Values estimated by a neural network for possibly hypothetical materials.

Dy₅Y₂Zn₂₅Rh (space group No. 2) / ML-r²SCAN / bulk modulus B 89 GPa
SrWS4 (space group I41/acd) / ML-r2SCAN+rVV10 / cohesive energy 4.92 eV atom⁻¹
Eu₂SiO₄ (europium orthosilicate) (space group No. 11) / ML-r²SCAN / average volume per atom 14.9 Å³/atom
Zr₃SiGa₃ (space group No. 63) / ML-r²SCAN / square root of the mean-square Fermi velocity 3.84 ×10⁵ m/s
Sm₂Zn₆In₃Cu₂Ag (space group No. 187) / ML-r²SCAN / E 109 GPa
NiCo₄Pt (space group No. 174) / ML-r²SCAN / magnetization 1.458 T
BFe₁₆Si₁₄Sb₂ (space group No. 166) / ML-r²SCAN / average volume per atom 11.8 Å³/atom
Sc6RhSi5 (space group Cmmm) / ML-r²SCAN / volume-normalised absorption cross-section of a small spherical particle in water over 700–1350 nm 4.72 μm²/μm³
Sc3MgIr2 (space group P4/mmm), neutral Ir vacancy, Ir-rich / ML-r²SCAN / total moment difference (final − initial) 0.01 μB
Sr3In9B5 (space group Cmcm) / ML-r²SCAN / minimum unscreened ħω_p over polarizations 2.22 eV
tetragonal SrO₂(001) covered by cubic BaF₂(110) / ML-r2SCAN+rVV10 / potential step due to the interface dipole -0.69 eV
CsBi₅Te₈ (space group No. 216) / ML-r2SCAN+rVV10 / predicted lowest direct energy gap with spin–orbit effects 0.47 eV
Sr3CaZn4Se4O4 (space group R-3) / ML-r²SCAN / R (below Eg) 0.142
ZrS₅ (space group No. 63) / ML-vdW-DF-cx / net spin moment 0.000 μ_B/atom
Sc5SnGe2 (space group I4/mcm) / ML-r²SCAN / absorptive part of the interband relative permittivity at 0.75 eV 31.8
YCu₃Ga₄ (space group No. 152) / ML-r²SCAN / reflectance R(λ_dip) 58.1 %
ordered In₁.₅Ga₀.₅Sn (space group No. 65) / ML-r²SCAN / unscreened Drude ħω_p 8.89 eV
CaBi₂PuO₈ (space group No. 65) / ML-r²SCAN / E 136 GPa
La4CoO8 (space group C2/c) / ML-r2SCAN+U / specific heat at constant volume at 298 K 0.361 J g⁻¹ K⁻¹
ordered Mg₀.₅Zn₀.₅SeO₃ (space group No. 2) / ML-r²SCAN / predicted direct band gap 4.54 eV
AgZnPO₄ (silver zinc phosphate) (space group No. 4) / ML-r²SCAN / average volume per atom 13.4 Å³/atom
Mg₃CuIn₃ (space group No. 12) / ML-r²SCAN / λ × ρ0 13.6 ×10⁻¹⁶ Ω m²
Tl₄CdSeO₆ (space group No. 2) / ML-r²SCAN / stiffness coefficient c12 22 GPa
RbB₆Nb₂₄Te₂₄ (space group No. 189) / ML-r2SCAN+rVV10 / cohesive energy 5.47 eV atom⁻¹